Neural-network predictions for possibly hypothetical materials (not simulated directly).

With ML-r2SCAN with hybrid band edges, we obtain for amorphous Sm0.6Si0.4O1.7 on 4H-SiC (remark: a learned potential made the glass; this method failed a lab check; 4f levels left out) a conduction band discontinuity ΔEc (positive if higher in Sm0.6Si0.4O1.7) of 1.3 eV. Calculations on a fcc Pt(100)/rhombohedral RbNdO2(10-14) stack with ML-r2SCAN+rVV10 with HSE06 band edges (remark: this method failed a lab check; 4f levels left out) yield a barrier height ΦBn of 2.4 eV. Calculations on the Ga2AsSb(001)/LaPt2 interface with ML-r2SCAN with HSE06 band edges (remark: this method failed a lab check) yield a barrier height ΦBn of -0.1 eV. Calculations on Mg2CrH8 (space group P3c1, trigonal) with ML-r2SCANh yield a predicted electronic band gap of 3.0 eV. With ML-r2SCAN, we obtain for Sr6Hf3Zr2Si6O28 (space group C2) an enthalpy of formation of -3.4 eV atom⁻¹. Calculations on Ta8AuZn3 (space group P4/mmm, tetragonal) with ML-r2SCAN yield a bulk elastic modulus of 182 GPa. Calculations on TaNbSiO4 (space group P21) with ML-r2SCAN+rVV10 yield a predicted electronic band gap of 0.0 eV. Calculations on Rb3TlCe3S8 (space group C2/m, monoclinic) with ML-r2SCAN+rVV10 yield a predicted electronic band gap of 0.6 eV. With ML-r2SCAN+U, we obtain for the (201) face of Li4FeNbTe2O12 (space group P1, triclinic) (from the bulk band edges) an ionization potential (IP) of 7.3 eV. Calculations on CoTa3Se6 (space group P6322) with ML-HSE06 yield a predicted electronic band gap of 0.0 eV. Calculations on cubic MgS(100) on top of cubic BeSe(110) with ML-r2SCAN+rVV10 (remark: this method failed a lab check) yield a work per unit area to separate the interface into two free surfaces of 0.4 J/m². Calculations on C4H3BrClAs3 (space group P-1) with ML-HSE06 yield a predicted electronic band gap of 2.9 eV. Calculations on a neutral Os vacancy in Pm2Ni3OsGe4 (space group P-4m2, tetragonal) (in the osmium-rich limit) with ML-r2SCAN yield a formation energy of 0.6 eV. With ML-r2SCAN, we obtain for Fe59Zr21Cu7Si13 amorphous alloy (at.%) (remark: a learned potential made the glass) a ΔE_form of -0.1 eV atom⁻¹. With ML-r2SCAN+rVV10, we obtain for La2MgAgS5 (space group Cmc2_1, orthorhombic) an enthalpy of formation of -1.7 eV atom⁻¹. With ML-r2SCAN+rVV10, we obtain for Fm-3m Pt(110) on Fm-3m SrTe(100) (remark: this method failed a lab check) a work per unit area to separate the interface into two free surfaces of 1.9 J/m². Calculations on W(110) on top of Ti2N(110) (anti-rutile type) with ML-r2SCAN+rVV10 (remark: this method failed a lab check) yield a reversible work per unit area to separate the interface into two free surfaces of 3.9 J/m². Calculations on the (103) surface of DyTiSi3 (space group I4mm) with an ML model of the study of adsorption in HSE06+D4 (starting from r2SCAN's structures) yield a HSE06+D4 adsorption energy of sulfur of -2.4 eV. With ML-r2SCAN, we obtain for Sc3SbSe2 (space group P4/mmm, tetragonal) a predicted electronic band gap of 0.0 eV. With ML-r2SCAN+rVV10, we obtain for Bi2GeTeO8 (space group P-1, triclinic) a modulus of rigidity (G) of 71 GPa. With ML-r2SCAN+rVV10 with HSE06 band edges, we obtain for a hexagonal Ti2AlC(0001)/tetragonal Sr4As2O(001) stack (remark: this method failed a lab check) a barrier height ΦBn of -0.2 eV. With ML-r2SCAN+rVV10 with HSE06 band edges, we obtain for tetragonal PrOBr(001) deposited on cubic PbS(111) (remark: 4f levels left out) a valence band discontinuity ΔEv (positive if higher in PrOBr) of -3.8 eV. Calculations on Na5Ir3Rh2O15 (space group Pmmm, orthorhombic) with ML-PBEsol yield a resistivity ρ at 300 K of 55 uOhm cm. With ML-r2SCAN+rVV10 with HSE06 band edges, we obtain for antisite Rb on the Cu sublattice in RbCuS (space group Amm2, orthorhombic) (remark: further charges may be stable) a (+1/0) donor level above the valence band of 0.3 eV.